Surrogate-model predictions

We ran ML-r2SCAN+rVV10 on a cubic MgPd(111)/orthorhombic Sr$_{2}$Nb$_{2}$O$_{7}$(010) stack (remark: this method failed a lab check: work of separation) and found that its ideal work of separation is 1.2 J/m².
When the Sr-terminated SrZrO$_{3}$(101)/Hf(0001) interface is calculated with ML-r2SCAN+rVV10 (remark: this method failed a lab check: a work of adhesion's change between two substrates), the ideal work of separation is 1.4 J/m².
When a cubic YPd$_{3}$(111)/tetragonal Bi$_{2}$O$_{2}$Se(112) stack is calculated with ML-r2SCAN+rVV10 (remark: this method failed a lab check: work of separation), the ideal work of separation is 1.8 J/m².
When a hexagonal Ti$_{2}$GaN(0001)/trigonal Ni$_{2}$In$_{3}$(01-11) stack is calculated with ML-r2SCAN+rVV10, the ideal work of separation is 3.3 J/m².
We ran ML-r2SCAN+rVV10 on a tetragonal Mn$_{2}$Au(103)/cubic Pt(110) stack and found that its ideal work of separation is 4.2 J/m².
We ran ML-r2SCAN+rVV10 on a cubic YH$_{2}$(110)/cubic RuAl(100) stack and found that its ideal work of separation is 3.3 J/m².
When a hexagonal SrCuAs(10-10)/trigonal Ag$_{2}$BaS$_{2}$(10-11) stack is calculated with ML-r2SCAN+rVV10, the ideal work of separation is 1 J/m².
When Ca3GeO(110) (Imma) covered by Tl2PtCl6(111) (Fm-3m) is calculated with ML-r2SCAN+rVV10, the ideal work of separation is 2.2 J/m².
We ran ML-r2SCAN+rVV10 on a trigonal HfTe$_{2}$(0001)/cubic AlAs(111)A stack (remark: this method failed a lab check: work of separation) and found that its ideal work of separation is 0.6 J/m².
When a cubic CoGa(111)/rhombohedral CdCl$_{2}$(0001) stack is calculated with ML-r2SCAN+rVV10 (remark: this method failed a lab check: work of separation), the ideal work of separation is 0.9 J/m².
When a tetragonal Ta$_{2}$Si(112)/hexagonal Lu(0001) stack is calculated with ML-r2SCAN+rVV10, the ideal work of separation is 3.7 J/m².
When a rhombohedral BaGeF$_{6}$(11-20)/orthorhombic CaSO$_{4}$(001) stack is calculated with ML-r2SCAN+rVV10, the ideal work of separation is 0.4 J/m².
We ran ML-r2SCAN+rVV10 on a rhombohedral CuCrO$_{2}$(1-102)/cubic CdS(110) stack and found that its ideal work of separation is 0.7 J/m².
When I4/mmm MoSi2(001) on C2/m Ni3Sn4(100) is calculated with ML-r2SCAN+rVV10, the ideal work of separation is 2.9 J/m².
When a cubic Ti$_{3}$InN(111)/rhombohedral Sb$_{2}$Te$_{3}$(0001) stack is calculated with ML-r2SCAN+rVV10 (remark: this method failed a lab check: work of separation), the ideal work of separation is 1.8 J/m².
When the B-terminated VB$_{2}$(0001)/Sc(0001) interface is calculated with ML-r2SCAN+rVV10 (remark: this method has passed no lab check, and failed one on pairs that react), the ideal work of separation is 5.8 J/m².